Machine-learning estimates, not calculations

Q: What does ML-HSE06 give for the magnesium–scandium complex (MgSi–ScSi) in beta-Si₃N₄ (P6₃/m)?
A: The association energy for Mg_Si[-] + Sc_Si[-] -> (Mg_Si–Sc_Si)[2-] (energy cost of separating the pair) is -0.28 eV.

Task: estimate the ML-predicted HSE06 result for the chlorine–gallium complex (Cl_N–Gaᵢ) in GaN (gallium nitride).
Answer: association energy for Cl_N[2+] + Gaᵢ[+] -> (Cl_N–Gaᵢ)[3+] (energy cost of separating the pair) -1.08 eV

Q: What does surrogate HSE06 give for Cl on C's site next to Cl on C's site in 4H-SiC (P63mc) (remark: shallow levels aren't counted)?
A: The (4+/3+) charge transition level above the VBM is 1.36 eV.

Task: estimate the surrogate HSE06 result for the aluminum–arsenic complex (AlSi–AsGe) in zinc-blende Si₀.₅Ge₀.₅ (F4̄3m) (an ordered alloy).
Answer: association energy for Fermi level at the valence band maximum (energy cost of separating the pair) 0.66 eV

Q: What does ML-estimated HSE06 give for the sulfur–tin complex (SO–SnZn) in ZnO (zinc oxide) (remark: shallow levels aren't counted)?
A: The (2+/+) charge transition level above the VBM is 2.37 eV.

Q: What does surrogate HSE06 give for the vacancy–carbon complex (Vac_O–Cᵢ) in zircon-type HfSiO₄?
A: The association energy for Vac_O[0] + Cᵢ[-] -> (Vac_O–Cᵢ)[-] (energy cost of separating the pair) is 2.31 eV.

Task: estimate the ML-HSE06 result for the sulfur–tellurium complex (SN–TeN) in AlN (aluminum nitride).
Answer: association energy for S_N[+] + Te_N[+] -> (S_N–Te_N)[2+] (energy cost of separating the pair) -0.4 eV

Task: estimate the surrogate HSE06 result for the iron–tellurium complex (FeAl–TeO) in theta-Al₂O₃ (remark: shallow levels aren't counted).
Answer: (0/-) charge transition level above the VBM 4.03 eV

Q: What does ML-estimated HSE06 give for the aluminum–lithium complex (AlHf–LiHf) in baddeleyite-type HfO₂?
A: The association energy for Al_Hf[0] + Li_Hf[0] -> (Al_Hf–Li_Hf)[0] (energy cost of separating the pair) is 1.38 eV.

Q: What does estimated HSE06 give for a vacancy of O next to interstitial F in beta-Ga2O3 (C2/m)?
A: The association energy for neutral defects (energy cost of separating the pair) is 2.28 eV.

Task: estimate the ML-predicted HSE06 result for a vacancy of Ti next to interstitial Co in anatase TiO2 (I41/amd).
Answer: association energy for Vac_Ti[4-] + Coᵢ[2+] -> (Vac_Ti–Coᵢ)[2-] (energy cost of separating the pair) 1.89 eV

Task: estimate the estimated HSE06 result for Cu on Si's site next to Sb on Si's site in Si2N2O (Cmc21).
Answer: association energy for Cu_Si[0] + Sb_Si[+] -> (Cu_Si–Sb_Si)[+] (energy cost of separating the pair) 0.5 eV

Q: What does ML-HSE06 give for the hafnium–vacancy complex (HfB–VN) in h-BN (remark: shallow levels aren't counted)?
A: The (+/0) charge transition level below the CBM is 3.02 eV.

Q: What does surrogate HSE06 give for the aluminum–hydrogen complex (Al_Si–Hᵢ) in α-quartz SiO₂ (P3₂21)?
A: The association energy for Fermi level at the conduction band minimum (energy cost of separating the pair) is -0.9 eV.

Q: What does estimated HSE06 give for the calcium–phosphorus complex (CaW–PSe) in 2H-WSe₂ (P6₃/mmc)?
A: The association energy for neutral defects (energy cost of separating the pair) is 0.76 eV.

Q: What does estimated HSE06 give for Sb migration by the interstitial mechanism in ZnS (F-43m) (zinc-blende, charge -1)?
A: The migration barrier is 0.76 eV.

Task: estimate the surrogate HSE06 result for the aluminum–zinc complex (AlSi–ZnSi) in Si.
Answer: association energy for Al_Si[-] + Zn_Si[0] -> (Al_Si–Zn_Si)[-] (energy cost of separating the pair) 0.89 eV

Q: What does surrogate HSE06 give for the lutetium–tungsten complex (LuZr–WZr) in m-ZrO₂ (remark: shallow levels aren't counted)?
A: The (0/-) charge transition level above the VBM is 3.73 eV.

Q: What does ML-predicted HSE06 give for the molybdenum–oxygen complex (MoIn–OAs) in CuAu-I ordered In₀.₅Ga₀.₅As (P4̄m2) (an ordered alloy)?
A: The association energy for Mo_In[+] + O_As[+] -> (Mo_In–O_As)[2+] (energy cost of separating the pair) is -0.08 eV.

Q: What does estimated HSE06 give for the arsenic–calcium complex (AsO–CaIn) in c-In₂O₃ (remark: shallow levels aren't counted)?
A: The (2+/0) charge transition level above the VBM is 2.18 eV.

Task: estimate the ML-estimated HSE06 result for a substitutional boron atom complexed with a vanadium interstitial defect in C (Fd3̄m).
Answer: association energy for B_C[-] + vanadiumᵢ[2+] -> (B_C–vanadiumᵢ)[+] (energy cost of separating the pair) 2.77 eV

Task: estimate the estimated HSE06 result for Ga on In's site next to interstitial In in zinc-blende InP (F-43m).
Answer: association energy for neutral defects (energy cost of separating the pair) 0.38 eV

Task: estimate the ML-predicted HSE06 result for the beryllium–lanthanum complex (BeZn–LaZn) in InGaZnO₄ (indium gallium zinc oxide) (P2/m) (an ordered alloy).
Answer: association energy for Fermi level at the valence band maximum (energy cost of separating the pair) 0.06 eV

Q: What does ML-HSE06 give for P migration by the interstitial mechanism in BeO (P63mc) (wurtzite, charge +3)?
A: The migration barrier is 2.44 eV.

Task: estimate the ML-predicted HSE06 result for the nickel–molybdenum complex (Ni_Mo–Moᵢ) in 2H-MoS₂ (P6₃/mmc).
Answer: association energy for Ni_Mo[-] + Moᵢ[+] -> (Ni_Mo–Moᵢ)[0] (energy cost of separating the pair) 2.12 eV

Task: estimate the surrogate HSE06 result for the germanium–lithium complex (Ge_Zr–Liᵢ) in zircon-type ZrSiO₄.
Answer: association energy for Ge_Zr[2-] + Liᵢ[+] -> (Ge_Zr–Liᵢ)[-] (energy cost of separating the pair) 1.48 eV

Q: What does ML-estimated HSE06 give for Ti on Y's site next to interstitial Li in cubic Y2O3 (Ia-3) (remark: shallow levels aren't counted)?
A: The (0/-) charge transition level above the VBM is 5.61 eV.

Task: estimate the ML-predicted HSE06 result for the lanthanum–zirconium complex (LaGa–ZrGa) in GaP (gallium phosphide).
Answer: association energy for neutral defects (energy cost of separating the pair) 0.12 eV

Task: estimate the estimated HSE06 result for Auᵢ migration in zinc-blende BAs (F4̄3m) (q=+1).
Answer: migration barrier 1.12 eV

Q: What does estimated HSE06 give for the calcium–gallium complex (CaZn–GaTe) in ZnTe (zinc telluride)?
A: The association energy for neutral defects (energy cost of separating the pair) is 0.38 eV.

Task: estimate the surrogate HSE06 result for the boron–germanium complex (BSc–GeSc) in cubic Sc₂O₃ (Ia3̄).
Answer: association energy for neutral defects (energy cost of separating the pair) 0.67 eV

Q: What does ML-estimated HSE06 give for Be on Mg's site next to interstitial Ni in MgO (Fm-3m)?
A: The association energy for Be_Mg[0] + Niᵢ[2+] -> (Be_Mg–Niᵢ)[2+] (energy cost of separating the pair) is 1.14 eV.